Estimated by a model fitted to DFT

According to ML-predicted r2SCAN+rVV10, LiCl(100) with an Y2C(0001) overlayer (remark: this method failed a lab check: work of separation) has a work of separation of 0.3 J/m^2.

At the ML-predicted r2SCAN+rVV10 level, BAs(110) with a Na2O(111) overlayer shows a work of separation of 0.38 J/m^2.

At the ML-predicted r2SCAN+rVV10 level, Ti(0001) on PtCoO2(11−20) (remark: this method has passed no lab check, and failed one on pairs that react) shows a work of separation of 5.2 J/m^2.

According to ML-predicted r2SCAN+rVV10, Cd(0001) on SrO(110) (remark: this method failed a lab check: a work of adhesion's change between two substrates) has a work of separation of 1.07 J/m^2.

According to ML-predicted r2SCAN+rVV10, AlN(10-10) with a Pt2Si(100) overlayer (remark: this method failed a lab check: work of separation) has a work of separation of 2 J/m^2.

At the ML-predicted r2SCAN+rVV10 level, Pm-3m LaPd3(110) on Im-3m V(110) shows a work of separation of 4.16 J/m^2.

According to ML-predicted r2SCAN+rVV10, Rb2PtCl6(111) with a Ti2N(110) overlayer (remark: this method failed a lab check: work of separation) has a work of separation of 2.19 J/m^2.

At the ML-predicted r2SCAN+rVV10 level, FeAs2(101) with a Ba3P4(110) overlayer shows a work of separation of 1.12 J/m^2.

At the ML-predicted r2SCAN+rVV10 level, Pt6Si5(001) with a Cd(0001) overlayer shows a work of separation of 2.12 J/m^2.

According to ML-predicted r2SCAN+rVV10, Fm-3m ScS(100) on P63/mmc LiO(0001) (remark: this method failed a lab check: work of separation) has a work of separation of 0.84 J/m^2.

At the ML-predicted r2SCAN+rVV10 level, Bi2SiO5(100) with a ZrB12(100) overlayer (remark: this method failed a lab check: work of separation) shows a work of separation of 2.86 J/m^2.

According to ML-predicted r2SCAN+rVV10, Pm-3m AuZn(110) on P63/m AcCl3(10-10) (remark: this method failed a lab check: work of separation) has a work of separation of 0.35 J/m^2.

At the ML-predicted r2SCAN+rVV10 level, monoclinic MoO2(10-1) with a Ta4AlC3(0001) overlayer shows a work of separation of 3.76 J/m^2.

At the ML-predicted r2SCAN+rVV10 level, α-W(110) with a Ti2C(111) overlayer shows a work of separation of 5.9 J/m^2.

At the ML-predicted r2SCAN+rVV10 level, ScNi2(110) with a NbRh3(100) overlayer shows a work of separation of 4.48 J/m^2.

At the ML-predicted r2SCAN+rVV10 level, TiO(20-1) with a CuAl(11-2) overlayer shows a work of separation of 2.11 J/m^2.

According to ML-predicted r2SCAN+rVV10, YOF(0001) with a Hf(0001) overlayer (remark: this method failed a lab check: work of separation) has a work of separation of 0.8 J/m^2.

According to ML-predicted r2SCAN+rVV10, ZnSe(110) with a Nd2S3(101) overlayer has a work of separation of 0.5 J/m^2.

According to ML-predicted r2SCAN+rVV10, TaP(001) with a ZrTe(11-20) overlayer has a work of separation of 2.97 J/m^2.

According to ML-predicted r2SCAN+rVV10, YCu5(10-10) with a Pd7Se2(001) overlayer has a work of separation of 3.28 J/m^2.

At the ML-predicted r2SCAN+rVV10 level, R-3m PtCoO2(0001) on Fm-3m Rb2PtCl6(111) (remark: this method failed a lab check: work of separation) shows a work of separation of 1.54 J/m^2.

At the ML-predicted r2SCAN+rVV10 level, Ni3Se2(10-11) with a PdSi(011) overlayer shows a work of separation of 1.46 J/m^2.

At the ML-predicted r2SCAN+rVV10 level, Sn(100) on Y-ended YB2(11−21) (remark: this method has passed no lab check, and failed one on pairs that react) shows a work of separation of 1.86 J/m^2.

According to ML-predicted r2SCAN+rVV10, SrZnF4(001) with a NbPd3(001) overlayer (remark: this method failed a lab check: work of separation) has a work of separation of 1.82 J/m^2.